Estimated by a model fitted to DFT

According to estimated HSE06, C at an interstitial site and the I_N substitutional defect side by side in cubic BN has a binding energy (positive if they attract) (Fermi level at the valence band's top) of -2.43 eV. At the estimated HSE06 level, W at an Y site beside a N atom occupying an O site in bixbyite Y2O3 shows a binding energy (attraction positive) for N_O(-1) + W_Y(0) → N_O–W_Y(-1) of 0.8 eV.